{"compound": "SrCa2CdF8 (strontium calcium cadmium fluoride)", "space_group": "Pmmm, orthorhombic", "method": "ML-r2SCAN shifted to the HSE06 gap", "n∞": 1.488}